Li₀.₈₆Zr₀.₁₄B₂ features an ML-estimated Young's modulus of 260 gigapascals.
Nd₇AlO₁₂ features an ML-estimated Young's modulus of 154 gigapascals.
Ti₀.₆₁₇₅Nb₀.₀₃₂₅Ta₀.₁₁V₀.₂₄C (Fm3̄m) features an ML-estimated Young's modulus of 431 gigapascals.